Surrogate-model predictions

{"formula": "4H-silicon carbide", "case": "F-F pair (FSi–FC)", "xc": "ML-predicted HSE06", "binding energy (positive if they attract) (between neutral defects) [eV]": 5}
{"formula": "monoclinic HfO2", "sg": "P21/c", "case": "C on Hf's site next to W on Hf's site", "xc": "ML-HSE06", "binding energy (positive if they attract) (C_Hf(0) + W_Hf(0) → C_Hf–W_Hf(0)) [eV]": 0.55}